These calculated values have been blurred a little, so none is exact.

Within approximate HSE06, the transition level above valence band (+2/+1) for a vacancy of O next to a vacancy of O in MgO (Fm-3m) comes to 3.12 eV.
Evaluating the transition level above valence band (+1/0) for the V_Al-H_i complex in rhombohedral LAO (remark: the host may rearrange around v_Al–H_i(+1); the host may rearrange around v_Al–H_i(0)) with approximate r2SCAN gives about -0.08 eV.
In this work, the transition level above valence band (+1/0) for the B_Ga-Cd_Ga complex in gallium nitride at the approximate HSE06 level is 0.20 eV.
For the C_B-O_N complex in h-boron nitride, the approximate HSE06 transition level above valence band (-1/-2) is 5.13 eV.
If you need the transition level above valence band (+1/0) for Si on Zr's site next to interstitial F in monoclinic ZrO2 (P21/c) (remark: Si_Zr–F_i(+1) can rearrange into a lower defect; the host may rearrange around Si_Zr–F_i(0); Si_Zr–F_i can rearrange into a lower defect; the host may rearrange around Si_Zr–F_i(+1)), approximate r2SCAN gives -0.30 eV.
Within the approximate r2SCAN approximation, the transition level above valence band (+2/0) for the Sn_Si-Si_i complex in silicon takes the value 0.1 eV.
The table lists the approximate r2SCAN transition level above valence band (+4/+3) for Ga on Zn's site next to W on In's site in InGaZnO4 (P2/m, an ordered alloy) (remark: Ga_Zn–W_In(+4) may not be converged) as about 1.35 eV.
